Compound; Theory; Electron barrier [eV]
V(110) on LiF(110) (rock salt structure); ML-r2SCAN+rVV10 with HSE06 band edges; 4.83